Estimates for ideal, clean interfaces

TaRu(110) (P4/mmm) grown on Ba2SnO4(001) (I4/mmm) was studied in ML-predicted r2SCAN+rVV10 (remark: this method failed a lab check: work of separation), where its work per unit area to separate the interface into two free surfaces equals 1.95 J m⁻².

Within ML-predicted r2SCAN+rVV10, Ta2C(10-10) (P-3m1) grown on PbS(110) (Fm-3m) (remark: this method failed a lab check: work of separation) is found to have a work per unit area to separate the interface into two free surfaces of 2.55 J m⁻².

La(111) deposited on Nb2O5(111) (B-type pentoxide structure) was studied in ML-predicted r2SCAN+rVV10 (remark: this method failed a lab check: a work of adhesion's change between two substrates), where its reversible work per unit area to separate the interface into two free surfaces equals 2.57 J m⁻².

Ni(001) deposited on TaN-ended TaN(0001) (ε-TaN structure) was studied in ML-predicted r2SCAN+rVV10 (remark: this method has passed no lab check, and failed one on pairs that react), where its reversible work per unit area to separate the interface into two free surfaces equals 3.06 J m⁻².

PtSi(011) (Pnma) grown on MgAl2C2(0001) (P-3m1) was studied in ML-predicted r2SCAN+rVV10 (remark: this method failed a lab check: work of separation), where its work per unit area to separate the interface into two free surfaces equals 2.22 J m⁻².

CuAu3(100) (Pm-3m) grown on HfTe3(001) (P21/m) was studied in ML-predicted r2SCAN+rVV10, where its work per unit area to separate the interface into two free surfaces equals 1.19 J m⁻².

Within ML-predicted r2SCAN+rVV10, TaSi2(10-11) (P6422) grown on Re(10-10) (P63/mmc) is found to have a work per unit area to separate the interface into two free surfaces of 5.12 J m⁻².

Within ML-predicted r2SCAN+rVV10, Ti(10-11) (P63/mmc) grown on Bi2Te3(0001) (R-3m) (remark: this method failed a lab check: work of separation) is found to have a work per unit area to separate the interface into two free surfaces of 2.29 J m⁻².

YSi2(101) (I41/amd) grown on VB(010) (Cmcm) was studied in ML-predicted r2SCAN+rVV10, where its work per unit area to separate the interface into two free surfaces equals 3.96 J m⁻².

Within ML-predicted r2SCAN+rVV10, Pnnm NiSb2(010) on Im-3m W(100) is found to have a work per unit area to separate the interface into two free surfaces of 3.15 J m⁻².

Within ML-predicted r2SCAN+rVV10, I-4 ZnAl2Se4(100) on Fm-3m LiF(100) is found to have a work per unit area to separate the interface into two free surfaces of 0.13 J m⁻².

Pnnm CaBr2(010) on Cmcm BaPdS2(110) was studied in ML-predicted r2SCAN+rVV10, where its work per unit area to separate the interface into two free surfaces equals 0.41 J m⁻².

Within ML-predicted r2SCAN+rVV10, F-43m TiCoSb(110) on P42/mnm GeO2(110) is found to have a work per unit area to separate the interface into two free surfaces of 1.43 J m⁻².

Within ML-predicted r2SCAN+rVV10, Sn(101) (I41/amd) grown on Nd2O2S(0001) (P-3m1) (remark: this method failed a lab check: work of separation) is found to have a work per unit area to separate the interface into two free surfaces of 0.61 J m⁻².

Pnma NiGe(101) on R3m Sb2TeSe2(0001) was studied in ML-predicted r2SCAN+rVV10 (remark: this method failed a lab check: work of separation), where its work per unit area to separate the interface into two free surfaces equals 1 J m⁻².

Within ML-predicted r2SCAN+rVV10, Fm-3m Pt(100) on P-4m2 AlInP2(001) [zincblende (100)] (remark: this method failed a lab check: work of separation) is found to have a work per unit area to separate the interface into two free surfaces of 2.81 J m⁻².